Estimated by a model fitted to DFT

Crystal, Case, Theory, Remark, -1/-2 thermodynamic level (from VBM) [eV]
α-Al2O3, C occupying one Al site and the Fe interstitial side by side, surrogate HSE06, shallow levels aren't counted, 5.81